# Values estimated by a neural network for known or invented materials

MgTa6Nb6AlZn5Ag5 in P3m1, #156; ML-r2SCAN; shear modulus: 55 GPa
La2Ce4Sn3O15 in Cccm, #66; ML-r2SCAN; shear modulus: 64 GPa
NaYP2S6 in P-1, #2; ML-r2SCAN; shear modulus: 15.3 GPa
NaCdGa3Se6 in I-4, #82; ML-r²SCAN+rVV10; shear modulus: 15.3 GPa
Mg3TiCd2Pd3O13 in P1; ML-r2SCAN; shear modulus: 63 GPa
HfTe5 in Cmcm, #63; ML-r²SCAN+rVV10; shear modulus: 13.1 GPa
rocksalt LiI; ML-r2SCAN; shear modulus: 14.0 GPa
Ra2PbThO6 in R-3, #148; ML-r2SCAN; shear modulus: 51 GPa
LaZrAs2 in R-3m, #166; ML-r2SCAN; shear modulus: 56 GPa
BiCrTeO6 in P-31c, #163; ML-r2SCAN; shear modulus: 71 GPa
PrCr2Al20 in Fd-3m; ML-r2SCAN; shear modulus: 59 GPa
Y6FeRh in Pmm2; ML-r2SCAN; shear modulus: 21.8 GPa
Ba2TbAlS5 in Cmc21, #36; ML-r²SCAN+rVV10; shear modulus: 25.3 GPa
Ca6PbO2F15 in P-1, #2; ML-r2SCAN; shear modulus: 33.6 GPa
Ca6V11Fe20Si30 in P3; ML-r2SCAN; shear modulus: 92 GPa
Rh7Te10 in P-1; ML-r²SCAN+rVV10; shear modulus: 41.0 GPa